Estimates, from a fitted model

Columns: ML-estimated ionization energy [eV]; ML-estimated mean atomic volume [Å³ per atom]; ML-estimated band-gap energy [electronvolts]; ML-estimated electronic dielectric constant; ML-estimated temperature of fusion [K]
ZrAgF₅: 8.2, 13.4, 5.56, 2.43, 826
Si₉H₁₀: 5.9, 17.0, 3.28, 5.2, 498
Cs3AsSe4: 4.5, 39, 2.13, 3.96, 873
Br4F5: 8.2, 21, 2.85, 3.33, 265
Cs₃P₂I₉: 5.6, 43, 2.04, 5.7, 784
Sr₀.₉₆La₀.₀₄TiO₃ [Pm3̄m, No. 221]: 6.9, 12.0, 3.23, 5.3, 2300
MnI: 5.6, 29, 3.10, 5.6, 1034
ZrSe₁.₂₆S₀.₇₄: 6.5, 24, 1.34, 9.1, 1552
BaTi₀.₉₈Co₀.₀₂O₃: 6.6, 12.8, 3.12, 5.3, 1880
InCl3: 9.0, 27, 5.10, 3.16, 681
Al₀.₅₄In₀.₄₆P: 6.0, 23, 2.32, 8.1, 1601
K₂RbAs: 2.0, 36, 0.85, 6.1, 904
ScI₃: 6.5, 38, 2.76, 4.79, 1009
Cs₂Mn₃Te₂S₂: 3.9, 31, 2.13, 5.1, 1288
Te3P2: 5.0, 27, 1.03, 30.0, 642
NaRb0.16K1.84Sb: 2.5, 37, 1.04, 6.1, 922